- Cl2 I3 Na1 Sr1 Zn1 (space group P-1): ML-r²SCAN εs 6.8
- a-Zr50Ni50: ML-r²SCAN (remark: a learned potential made the glass) ρ 7.49 g/cm^3
- amorphous Si66Ti34 oxynitride with 47% N: ML-r2SCAN with HSE06's shift (remark: a learned potential made the glass; this method failed a lab check) predicted E_Tauc 3.42 eV
- As1 Ga20 In14 Se3 (space group R-3m), (0001) surface plane: ML-r²SCAN surface energy 0.33 J/m2
- melt-quenched amorphous W0.69Ca0.31O1.7N0.45: ML-r2SCAN with HSE06's shift (remark: a learned potential made the glass; this method failed a lab check) predicted E_Tauc 3.71 eV
- Zr5Ge3 on ZnO(10-10): ML-r2SCAN with HSE06 band edges (remark: this method failed a lab check) ΦBn -0.20 eV
- Ag2 S2 Si1 Te1 (space group Imm2), (132) surface plane: ML-r2SCAN+rVV10 surface energy 0.45 J/m2
- ordered AlSeBr0.5Cl0.5 (space group P-6c2): ML-HSE optical permittivity ε_opt 3.69
- Gd3 Ge13 Os4 (space group Pm-3n): ML-r²SCAN elastic shear modulus 71 GPa
- B2 Ba1 Hf1 O6 (space group R-3c), Ba/B site exchange, charge: 0: ML-r²SCAN ΔE for site exchange of a nearby atom pair 5.97 eV
- Ag6 Al1 La1 O2 S4 (space group P-1), V_O^0 defect, O-rich regime: ML-HSE ΔEf 4.35 eV
- B2 Fe1 O6 Sc1 (space group R-3): ML-r2SCAN+rVV10 CBM effective mass 15.1 mₑ
- interface of SrZrxHf1−xO3 (x = 0.25) with LaAlxSc1−xO3 (x = 0.25) on a (001) LaGa0.25In0.75O3 substrate: an ML model of a dielectric-dependent hybrid + SOC (remark: this method failed a lab check) band offset CBM(LaAl0.25Sc0.75O3) − CBM(SrZr0.25Hf0.75O3) 0.46 eV
- O32 Sr3 Th1 V12 (space group Cm): ML-HSE predicted electronic band gap 2.04 eV
- ScGa2/aluminum nitride (10-10) Schottky contact: ML-r2SCAN with HSE06 band edges (remark: this method failed a lab check) ΦBn 2.38 eV
- NaCl-type sodium hydride (100)/rhombohedral cesium dichloroiodide (01-12): ML-r2SCAN+rVV10 with HSE06 band edges band offset VBM(NaH) − VBM(CsICl2) 1.69 eV